Read every value below as a machine-learned estimate of what the stated method would give, not as a calculation or measurement. Some random noise has been added.

This section concerns a defect pair in monolayer MoS2 with Pd at a site normally held by Mo next to C at a site normally held by S, whose complex binding energy (sum of the two neutral formation energies minus that of the neutral pair) in ML-predicted HSE06 is 1.8 eV.
Evaluating the relaxed work of separation (cost per unit area of detaching the film, with the impurity on the more favourable face) for the Al(111)/TaB(101) (CrB structure) stack with an amount of Cl equivalent to 0.82 ML between the layers (remark: not checked against measurements) with ML-predicted r2SCAN gives 0.6 J/m2.
For the Al interstitial held at a vacancy whose nearest neighbours include four N in Si (remark: all defects neutral), we find the ML-predicted HSE06 interstitial trapping energy to be 1.38 eV.
Estimated binding energy (separated minus paired, all defects neutral) for cubic BN with Br at a site normally held by N sitting right next to Br at a site normally held by N (ML-predicted HSE06): -0.20 eV.
Question: For the Co(0001)/Al-ended γ-LiAlO2-type LiAlO2(101) stack with 10.8 atoms of H per square nanometre between the layers (remark: not checked against measurements), what is the relaxed film-substrate work of separation in ML-predicted r2SCAN? Answer: about 1.01 J/m².
For the Al_i defect located at the SiGe3(001)/amorphous Hf0.7Ga0.3O1.85 boundary (remark: an idealized interface; a learned potential made the glass), the segregation energy at the ML-predicted r2SCAN level of theory is -5.5 eV.
The entry for the MoSi2/Ge(111) heterointerface hosting a single N atom replacing Ge (remark: an idealized interface) records the ML-predicted r2SCAN interface segregation energy (lowest-energy interface site minus semiconductor bulk site) as -1.6 eV.
Method: ML-predicted r2SCAN; property: interface segregation energy; structure: the Ti_i defect at the Si(110) face beneath a layer of Au2Ga (relaxed from COD 1510410) (remark: an idealized interface); value: -1.2 eV.
Note on a film of Ag(001) on Ta-ended ε-TaN-type TaN(0001) with a sheet density of 1.1e15 H atoms per cm² at the interface (remark: not checked against measurements): relaxed film-substrate work of separation with ML-predicted r2SCAN is 1.12 J/m².
ML-predicted HSE06 predicts the stepwise interstitial binding energy for germanium containing the Mn_i defect attached to the dopant-decorated vacancy Mg3V (remark: all defects neutral) to be 2.5 eV.
Result for the first-neighbour pair formed by the C-on-Ge substitution and Co occupying one Si site in SiGe (F-43m), ML-predicted HSE06 level, pair binding strength (energy by which the neutral pair lies below its separate neutral constituents): about 0.70 eV.
The relaxed separation work that ML-predicted r2SCAN+rVV10 assigns to Al(111) bonded to V-ended VB2(0001) (aluminium diboride structure) with C at an areal density of 11.4 nm^-2 in between (remark: this method has passed no lab check, and failed one on pairs that react) is about 4.52 J/m2.
We report the ML-predicted HSE06 binding energy (drop in energy from two distant neutral defects to one neutral pair) for the 1NN complex of the Sb_Al substitutional defect with a single F atom replacing O in α-Al2O3 as about 1.4 eV.
For a defect pair in ZnSe with one Hf atom in an interstitial position next to the C interstitial, ML-predicted HSE06 gives the pair binding strength (energy by which the neutral pair lies below its separate neutral constituents) as 4.6 eV.
The ML-predicted HSE06 prediction for the neutral complex binding energy of Zn at an interstitial site immediately neighbouring one N atom in an interstitial position in silicon is 2.04 eV.
